# Learned estimates of DFT results for possibly hypothetical materials (not calculations)

When C7H24NNaO5S2 [P-1, triclinic] is calculated with ML-r2SCAN+rVV10, the effective mass (holes) is 19.3 m_0.